Estimates, from a fitted model

For each compound: ML-estimated elastic stiffness c_33 [gigapascals]; ML-estimated hardness [gigapascals]
Cs3Co3NiICl12 34.3 1.3